Surrogate-model predictions for known or invented materials

- crystalline W3Zr on amorphous HfO2: ML-r2SCAN (remark: a learned potential made the glass; this method failed a lab check) effective metal work function 3.7 eV
- interface between Mg$_{3}$Mn and amorphous ZrO$_{2}$: ML-r2SCAN (remark: a learned potential made the glass; this method failed a lab check) effective metal work function 3.5 eV
- interface between TaZn and amorphous HfO$_{2}$, with 2 O/nm² at the interface: ML-r2SCAN (remark: a learned potential made the glass; this method failed a lab check) effective metal work function 4.0 eV
- crystalline Sc3Zr on amorphous HfO2: ML-r2SCAN (remark: a learned potential made the glass; this method failed a lab check) effective metal work function 3.4 eV
- interface between crystalline BiRh and amorphous SiO$_{2}$: ML-r2SCAN (remark: a learned potential made the glass; this method failed a lab check) effective metal work function 4.1 eV
- ScTa on amorphous HfO2 with 7 O/nm² between them: ML-r2SCAN (remark: a learned potential made the glass; this method failed a lab check) effective metal work function 3.4 eV
- interface between Fe$_{3}$Os and amorphous ZrO$_{2}$: ML-r2SCAN (remark: a learned potential made the glass; this method failed a lab check) effective metal work function 4.4 eV
- interface between Zr$_{3}$Hf and amorphous ZrO$_{2}$: ML-r2SCAN (remark: a learned potential made the glass; this method failed a lab check) effective metal work function 3.7 eV
- interface between Cr$_{3}$Y and amorphous Al$_{2}$O$_{3}$: ML-r2SCAN (remark: a learned potential made the glass; this method failed a lab check) effective metal work function 3.4 eV
- LuTa on amorphous ZrO2: ML-r2SCAN (remark: a learned potential made the glass; this method failed a lab check) effective metal work function 3.6 eV
- Al3Ta on amorphous SiO2: ML-r2SCAN (remark: a learned potential made the glass; this method failed a lab check) effective metal work function 4.0 eV
- W3Bi on amorphous ZrO2: ML-r2SCAN (remark: a learned potential made the glass; this method failed a lab check) effective metal work function 4.3 eV
- MoSr on amorphous Al2O3 with 2 O/nm² between them: ML-r2SCAN (remark: a learned potential made the glass; this method failed a lab check) effective metal work function 3.2 eV
- interface between Zr$_{3}$Ta and amorphous SiO$_{2}$: ML-r2SCAN (remark: a learned potential made the glass; this method failed a lab check) effective metal work function 3.7 eV
- Ta3W on amorphous HfO2: ML-r2SCAN (remark: a learned potential made the glass; this method failed a lab check) effective metal work function 3.8 eV
- interface between TiSb and amorphous Al$_{2}$O$_{3}$: ML-r2SCAN (remark: a learned potential made the glass; this method failed a lab check) effective metal work function 4.1 eV